amorphous indium zinc hafnium oxide (Zn/(In+Zn+Hf) = 0.08, Hf/(In+Zn+Hf) = 0.06) by ML-r²SCAN+rVV10 (remark: a learned potential made the glass) => modulus of elasticity in tension 110 GPa